| compound | symmetry | method | static k value |
|---|---|---|---|
| CaNH | Cc, monoclinic | ML-DFT-r2SCAN | 13.7 |
| CaAgBiSe3 | P21/m | ML-r2SCAN and r2SCAN+rVV10 | 38.9 |
| CaMgSi$_2$As$_4$ | I-4, tetragonal | ML-DFT-r2SCAN | 14.9 |
| InFeO$_3$ | R3m, rhombohedral | ML-PBEsol+U | 16.5 |
| RbLuYNbO6 | P-1 | ML-r2SCAN0 | 13.1 |
| SrCaCr(PO4)2 | P-1 | ML-r2SCAN+U and HSE06 | 8.9 |
| Nb$_2$RuPdSn$_2$ | I-42d, tetragonal | ML-DFT-r2SCAN | 34.7 |
| Be10Si3O16 | Pmn21 | ML-DFT-r2SCAN | 6.21 |
| Ba$_3$Zn$_3$Te$_2$O$_{12}$ | Ia-3d, cubic | ML-r2SCANh | 10.6 |
| Sr$_2$NiTeO$_6$ | I4/m, tetragonal | ML-r2SCAN+U, with HSE06's ε∞ | 14.3 |
| Sr$_4$Zr$_7$GeO$_{20}$ | Fddd, orthorhombic | ML-DFT-HSE06 | 20.8 |
| CuMg2GaTe4 | I-42m | ML-r2SCAN+rVV10 | 9.5 |
| InRhO$_3$ perovskite | - | ML-DFT-r2SCAN | 21.4 |
| Ge$_2$SiTe$_4$ | P2$_1$/c, monoclinic | ML-r2SCAN and r2SCAN+rVV10 | 21.9 |
| Li$_2$MgSnS$_4$ | I-4, tetragonal | ML-HSEsol | 6.8 |
| ZnAl$_2$B$_{28}$ | P1, triclinic | ML-HSEsol | 15.3 |
| CuGaSnTe$_4$ | I-4, tetragonal | ML-r2SCANh | 13.7 |
| B$_{12}$As$_{10}$P$_9$ | P3m1, trigonal | ML-r2SCANh | 8.7 |
| Ca$_{11}$Sn$_5$H$_5$Ir | R-3, rhombohedral | ML-DFT-r2SCAN | 23.9 |
| CsRb$_3$Y$_2$Sc$_2$Te$_8$ | Cmc2$_1$, orthorhombic | ML-r2SCAN and r2SCAN+rVV10 | 11.8 |
| Cd$_4$InSbTe$_3$Se$_2$ | P1, triclinic | ML-r2SCAN and r2SCAN+rVV10 | 12.5 |
| CuNdFe$_2$O$_5$ | Pmma, orthorhombic | ML-r2SCAN+U and PBEsol+U | 25.5 |
| MgTiW(PO4)3 | Cc | ML-r2SCAN+U and HSE06 | 8.8 |
| MnGaH$_2$O$_8$ | I-43m, cubic | ML-r2SCAN+U, with HSE06's ε∞ | 5.65 |